Estimates from a network trained on simulations for possibly hypothetical materials

compound	space group	system	theory	result
SrCa4Se8	R-3m, no. 166	at 300 K	ML-r2SCAN+rVV10	isotopically pure lattice thermal conductivity 2.1 W/(m K)
Sc2Cu2O5	Pnma, no. 62	at 300 K	ML-r²SCAN	isotopically pure lattice thermal conductivity 7 W/(m K)
Zn2Mo4Se7S	C2/m, no. 12	at 300 K	ML-r2SCAN+U	isotopically pure lattice thermal conductivity 10 W/(m K)
BaSr3Sc4Cu4S12	Pnma, no. 62	at 300 K	ML-r²SCAN	isotopically pure lattice thermal conductivity 1.4 W/(m K)
orthorhombic langbeinite-type Tl2Cd2(SO4)3	-	temperature: 300	ML-r2SCAN+rVV10	mean lattice thermal conductivity with one isotope of each element at 300 K by the Boltzmann equation in r2SCAN 0.5 W/(m K)
K3NaCr2O8	I4mm, no. 107	at 300 K	ML-r²SCAN	isotopically pure lattice thermal conductivity 0.8 W/(m K)
KCaPO4	P-1, no. 2	temperature: 300	ML-r²SCAN	mean lattice thermal conductivity with one isotope of each element at 300 K by the Boltzmann equation in r2SCAN 1.4 W/(m K)
Ce3CuSnS7	P6_3, no. 173	at 300 K	ML-r²SCAN	isotopically pure lattice thermal conductivity 1.4 W/(m K)
Cs2RbCu6F15	Pnma	at 300 K	ML-r²SCAN	isotopically pure lattice thermal conductivity 0.9 W/(m K)
Ca4In4O11	P1	-	ML-r²SCAN	mean lattice thermal conductivity with one isotope of each element at 300 K by the Boltzmann equation in r2SCAN 3.0 W/(m K)
ZnSnF6	P-31c, no. 163	at 300 K	ML-r²SCAN	isotopically pure lattice thermal conductivity 4 W/(m K)
SrFeAsF	P4/nmm, no. 129	at 300 K	ML-r²SCAN	isotopically pure lattice thermal conductivity 8 W/(m K)
K4CdAs2	R-3m, no. 166	at 300 K	ML-r2SCAN+rVV10	isotopically pure lattice thermal conductivity 1.3 W/(m K)
Sr2AgF6	Cmce	at 300 K	ML-r²SCAN	isotopically pure lattice thermal conductivity 3.1 W/(m K)
Mg3H4O	P-3m1, no. 164	at 300 K	ML-r²SCAN	isotopically pure lattice thermal conductivity 18 W/(m K)
C18H17N3O2	P-1	at 300 K	ML-r2SCAN+rVV10	isotopically pure lattice thermal conductivity 1.6 W/(m K)